The numbers that follow are not calculations or measurements: all are machine-learned estimates of what the specified method would give. Some random noise has been added.

The ML-predicted DFT (r2SCAN) relaxed adhesion energy (work per area to split the interface, minimized over which surface keeps the impurity) for a layer of Al3Sc (111) on a substrate of MgF2 (110) with titanium impurities at 8.4e14 cm⁻² sandwiched between them (remark: not checked against measurements) is 0.7 J m-2.
The entry for a S_i-Zr_Ge pair in tetragonal GeO2 records the ML-predicted hybrid DFT (HSE06) binding energy Eb for neutral pair from neutral constituents (positive if bound) as 1.2 eV.
For a film of Rh (001) on SnO2 (110) with 1/3 ML of chlorine at the interface (remark: this method failed a lab check: a work of adhesion's change between two substrates), ML-predicted r²SCAN+rVV10 gives the relaxed work of separation as about 0.57 J m-2.
For Ir (001) on Y2O3 (110) with phosphorus at a dose of 1.4e15 cm^-2 where the two meet (remark: this method failed a lab check: a work of adhesion's change between two substrates), ML-predicted r²SCAN+rVV10 gives the impurity-modified work of separation as 1.3 J m-2.
